Surrogate-model predictions for possibly hypothetical materials (not first-principles results):

We ran ML-r²SCAN with HSE06 band edges on Zr6FeAl2 on GaN(000-1) (remark: this method failed a lab check) and found that its barrier height Φ_Bn is 0.4 eV.

We ran an ML model of the study of a defect (r²SCAN+rVV10, against HSE06's band edges) on B in an interstitial position (B_i) in HgBe7Te8 [Cm] (remark: further charges may be stable) and found that its defect formation energy (DFE) with E_F at the center of the band gap, under defect-favoring growth conditions is 3.7 eV.